Q: What does ML-r2SCAN with HSE06 band edges give for the Cu_Mg defect in wurtzite-derived Mg2PN3 (remark: further charges may be stable)?
A: The (−1/0) charge transition level above the VBM is 1.91 eV.

Task: estimate the ML-HSE06 hybrid DFT result for the Ta_i defect in TaMg2YO6 in Pc (remark: further charges may be stable).
Answer: (−1/0) charge transition level above the VBM 5.10 eV